Formula, Symmetry, Case, Method, Result
Sr4ON2, "P-1, #2", -, ML-DFT (r2SCAN), optical permittivity ε_opt 5.70
R-3c Al2O3(0001) on P63mc BeO(10-10), -, -, ML-r2SCAN+rVV10 with HSE06 band edges, valence band step from the substrate to the film 0.36 eV
Sc2Eu2Cu2AuZn, "P-4m2, #115", "neutral vacant zinc site (VZn), Zn-rich conditions", ML-DFT (r2SCAN), energy of formation 1.02 eV
V6CoSn, "Pm-3, #200", -, ML-DFT (r2SCAN), plasma energy 2.40 eV
BaSc5Ga2, "Immm, #71", -, ML-DFT (r2SCAN), E_form -0.29 eV atom⁻¹
CsS2IO8, "C2/m, #12", "(010)-oriented surface, from the bulk band edges", ML-DFT (r2SCAN), ionization potential 7.56 eV
FeCo4Si, P3m1, -, ML-DFT (r2SCAN), shear modulus 102 GPa
GaP(001) covered by YNi3, -, -, ML-DFT (r2SCAN), interface energy per unit area -0.57 J/m^2